Surrogate-model predictions

sapphire (Al2O3), nearest-neighbour pair of the Sc_Al substitutional defect and the Y_Al substitutional defect by estimated HSE06 (remark: shallow levels aren't counted) -> E(0/-2) − E_VBM 7.63 eV
4H-SiC (space group P63mc), C_Si-Pt_Si complex by ML-predicted HSE06 (remark: shallow levels aren't counted) -> +1/0 level, VBM-referenced 0.44 eV